A fitted model's guesses (not calculations)

Q: What does ML-r²SCAN+rVV10 give for P21/c Ba3P14(10-1) on Pm-3m CaGeO3(110)?
A: The interface dipole is -0.57 eV.